- Cs<sub>11</sub>SrYZr<sub>5</sub>As<sub>12</sub> (#1): ML-r2SCAN meta-GGA ε(0) 13
- HgNiSnO<sub>4</sub> (#74): ML-r2SCAN+U and PBEsol+U ε(0) 14
- Zn<sub>4</sub>GaAlAs<sub>2</sub>Se<sub>4</sub> (#3): ML-r2SCAN meta-GGA ε(0) 10
- BeCr<sub>2</sub>PaO<sub>6</sub> (#1): ML-r2SCAN+U and HSE06 ε(0) 16